Estimated by a model fitted to DFT

{"formula": "Ti2O (01-11) [P-3m1] on top of AlAs (100) [F-43m]", "xc": "ML-estimated r2SCAN+rVV10", "remark": "this method failed a lab check: work of separation", "work of separation [J/m²]": 2.18}
{"formula": "Mg (10-10) [P6_3/mmc] on top of SrZn2P2 (0001) [P-3m1]", "xc": "ML-estimated r2SCAN+rVV10", "remark": "this method failed a lab check: work of separation", "work of separation [J/m²]": 1.01}
{"formula": "RuO2 (110) [P4_2/mnm] on top of Pd13Te3 (100) [Fd-3m]", "xc": "ML-estimated r2SCAN+rVV10", "work of separation [J/m²]": 2.04}
{"formula": "HfMo2 (100) [Fd-3m] on top of ScPd3 (100) [Pm-3m]", "xc": "ML-estimated r2SCAN+rVV10", "work of separation [J/m²]": 4.33}
{"formula": "Pnma PdGe(011) on I4/mmm Ba4As2O(110)", "xc": "ML-estimated r2SCAN+rVV10", "remark": "this method failed a lab check: work of separation", "work of separation [J/m²]": 1.03}
{"formula": "Cmcm NiB(111) on P-3m1 Pr2O2S(0001)", "xc": "ML-estimated r2SCAN+rVV10", "remark": "this method failed a lab check: work of separation", "work of separation [J/m²]": 1.22}
{"formula": "LiPd (10-10) [P-6m2] on top of NbFeSb (100) [F-43m]", "xc": "ML-estimated r2SCAN+rVV10", "remark": "this method failed a lab check: work of separation", "work of separation [J/m²]": 2.8}
{"formula": "TiW (100) [Fd-3m] [bcc (100)] on top of TiTe2 (0001) [P-3m1]", "xc": "ML-estimated r2SCAN+rVV10", "work of separation [J/m²]": 2.07}
{"formula": "LiPd (10-10) [P-6m2] on top of LuNbO4 (110) [C2/c]", "xc": "ML-estimated r2SCAN+rVV10", "remark": "this method failed a lab check: work of separation", "work of separation [J/m²]": 1.42}
{"formula": "TiB2 (0001) [P6/mmm] on top of CaCN2 (01-12) [R-3m]", "xc": "ML-estimated r2SCAN+rVV10", "remark": "this method failed a lab check: work of separation", "work of separation [J/m²]": 1.78}
{"formula": "P63/mcm Zr5Si3(10-11) on Fm-3m VH2(110)", "xc": "ML-estimated r2SCAN+rVV10", "work of separation [J/m²]": 3.2}
{"formula": "Fm-3m Ni(100) on Pm-3m Ba3SnO(110)", "xc": "ML-estimated r2SCAN+rVV10", "work of separation [J/m²]": 1.63}